Q: What does ML-r²SCAN+rVV10 give for a film of tetragonal ZrO2 (001) on tetragonal SrO2 (001) (remark: this method failed a lab check)?
A: The work of separation is 0.73 J/m^2.

Task: estimate the ML-r²SCAN+rVV10 with HSE06 band edges result for a tetragonal TiAl3 (001) contact to cubic Ba2MgWO6 (100) (remark: this method failed a lab check).
Answer: n-type barrier height 0.60 eV

Task: estimate the ML-r²SCAN+U result for Cs6Cr2O7 in P21/c.
Answer: predicted bandgap 1.86 eV

Q: What does ML-r²SCAN+U give for Li6Fe2(CO3)4(SO4) in Fddd?
A: The valence-band hole effective mass is 25.4 m_0.